{"compound": "La₂PdIn", "space_group": "P4/mmm, no. 123", "method": "ML-DFT-r2SCAN", "square root of the mean-square Fermi velocity [×10⁵ m/s]": 4.98}
{"compound": "Sr₃Mg₂Sb₄", "space_group": "C2/m, no. 12", "method": "ML-r2SCAN+rVV10", "square root of the mean-square Fermi velocity [×10⁵ m/s]": 3.29}
{"compound": "Na₆MgCu₃Bi₂Sb₆", "space_group": "P6₃mc, no. 186", "method": "ML-r2SCAN+rVV10", "square root of the mean-square Fermi velocity [×10⁵ m/s]": 4.53}
{"compound": "YMg₃", "space_group": "Pm-3m, no. 221", "method": "ML-DFT-r2SCAN", "square root of the mean-square Fermi velocity [×10⁵ m/s]": 5.16}
{"compound": "Mg₃Zr₅", "space_group": "Pmm2, no. 25", "method": "ML-DFT-r2SCAN", "square root of the mean-square Fermi velocity [×10⁵ m/s]": 2.50}
{"compound": "Y₄Sc₂Sn₃Bi", "space_group": "Cmmm, no. 65", "method": "ML-DFT-r2SCAN", "square root of the mean-square Fermi velocity [×10⁵ m/s]": 2.43}
{"compound": "Ti₄₀NbGa₁₆Mo₇", "space_group": "P6₃/mmc, no. 194", "method": "ML-DFT-r2SCAN", "square root of the mean-square Fermi velocity [×10⁵ m/s]": 1.69}
{"compound": "BeNi₂C₃", "space_group": "C2/m, no. 12", "method": "ML-DFT-r2SCAN", "square root of the mean-square Fermi velocity [×10⁵ m/s]": 3.95}
{"compound": "Hf₃Zn₁₆PtAu₂", "space_group": "R3m, no. 160", "method": "ML-DFT-r2SCAN", "square root of the mean-square Fermi velocity [×10⁵ m/s]": 4.62}
{"compound": "CuIrMoO₆", "space_group": "C2/c, no. 15", "method": "ML-r2SCAN+U", "square root of the mean-square Fermi velocity [×10⁵ m/s]": 1.22}
{"compound": "Ba₅Dy₃Ni₁₄", "space_group": "P-1, no. 2", "method": "ML-DFT-r2SCAN", "square root of the mean-square Fermi velocity [×10⁵ m/s]": 1.99}
{"compound": "Cr₂Fe₃Ni₁₀Ir₉", "space_group": "C2/m, no. 12", "method": "ML-DFT-r2SCAN", "square root of the mean-square Fermi velocity [×10⁵ m/s]": 2.29}
{"compound": "AgAuSn₄", "space_group": "P4/mmm, no. 123", "method": "ML-DFT-r2SCAN", "square root of the mean-square Fermi velocity [×10⁵ m/s]": 10.8}
{"compound": "Ti₂NiIr", "space_group": "Fm-3m, no. 225", "method": "ML-DFT-r2SCAN", "square root of the mean-square Fermi velocity [×10⁵ m/s]": 3.15}
{"compound": "Ti2Mn3Co", "space_group": "P63/mmc", "method": "ML-DFT-r2SCAN", "square root of the mean-square Fermi velocity [×10⁵ m/s]": 2.06}
{"compound": "Y₂Au", "space_group": "Pnma, no. 62", "method": "ML-DFT-r2SCAN", "square root of the mean-square Fermi velocity [×10⁵ m/s]": 2.53}